Surrogate-model predictions

According to ML-predicted HSE06, the Zr_Al-Ni_i pair in α-Al2O3 (remark: shallow levels aren't counted) has a position of the +1/0 level above the VBM of 5.89 eV.

At the ML-predicted HSE06 level, the Na_Si-P_O complex in α-quartz SiO2 (remark: shallow levels aren't counted) shows an energy of the -2/-3 transition above the valence band top of 6.04 eV.